# A fitted model's guesses (not simulated directly)

When Au1 Ir1 Ta6 in Pm-3, no. 200 is calculated with ML-DFT (r2SCAN), the universal anisotropy index is 0.63.